Machine-learning estimates, not calculations

compound  method  remark  separation work [J/m²]
ScAl3(111) deposited on GaF3(0001)  ML-estimated r2SCAN+rVV10  this method failed a lab check: work of separation  2.3
V(110) deposited on hexagonal BN(0001)  ML-estimated r2SCAN+rVV10  this method failed a lab check: work of separation  0.7
Im-3m Nb(100) on Pm-3m TmIn3(100)  ML-estimated r2SCAN+rVV10  -  3.4
ZrAl3(001) deposited on MoP(0001)  ML-estimated r2SCAN+rVV10  -  4.9